A machine-learned model estimated all of the following values to approximate the stated functional; they are not calculations or measurements. Some random noise has been added.

In the surrogate HSE06 description of a single Pt interstitial as a nearest neighbour of substitutional W in Si (Fd-3m) (remark: all defects neutral), the pairwise binding energy is about 1.37 eV.
According to surrogate r2SCAN, the dopant segregation energy (positive if the dopant prefers the semiconductor interior to every interface site) for a single N atom replacing Si where ZrSi2 (C49) meets Si(110) (remark: an idealized interface) equals -1.9 eV.
Entry for a pair of adjacent defects in SiGe, ordered as zinc blende (the real alloy is random) comprising the Be-on-Si substitution and Li at an interstitial site: surrogate HSE06 defect binding energy (pair and separate parts all uncharged, positive means bound) = 1.5 eV.
The table lists the surrogate r2SCAN+rVV10 relaxed work of separation for the Nb(110)/LaScO3(010) (orthorhombic perovskite structure) interface after the addition of S at a dose of 9.2e14 cm^-2 (remark: this method failed a lab check: a work of adhesion's change between two substrates) as 1.13 J/m².
If you need the relaxed separation energy per unit area for lithium niobate-type LiTaO3(10-10) covered first with Ti at 1/3 monolayer coverage and then with Ir(001) (remark: not checked against measurements), surrogate r2SCAN gives 2.53 J/m².
With surrogate HSE06, the defect-pair binding energy for the 1NN complex of an interstitial Ti atom with an interstitial Mn atom in wurtzite ZnO (remark: all defects neutral) is 1.8 eV.
The surrogate HSE06 number for the defect-pair binding energy of substitutional B on the Ga site in the first coordination shell of B at a site normally held by Ga in zinc-blende GaAs (remark: all defects neutral) is 0.2 eV.
For a system consisting of the 1NN complex of substitutional F on the Ge site with a single Ni interstitial in Ge, the surrogate HSE06 defect-pair binding energy (all species neutral, positive for attraction) is about 1.7 eV.
Estimated minimum segregation energy (interface minus semiconductor interior, at the most favourable site) for an interface between PtSn2 (relaxed from COD 1539835) and Si(001) containing one N atom in an interstitial position (remark: an idealized interface) (surrogate r2SCAN): -2.75 eV.
With surrogate r2SCAN, the interface segregation energy (referenced to the dopant inside the semiconductor, negative if the best interface site attracts it) for the Nb interstitial where amorphous La0.6Al0.4O1.5 meets Ge(001) (remark: an idealized interface; a learned potential made the glass) is -5.2 eV.
According to surrogate HSE06, the defect-pair binding energy for silicon with the Ca-on-Si substitution sitting right next to Al at an interstitial site (remark: all defects neutral) equals 2.91 eV.
